Within ML-r2SCAN, ErYMgAs [Amm2] is found to have an incompressibility of 65 GPa.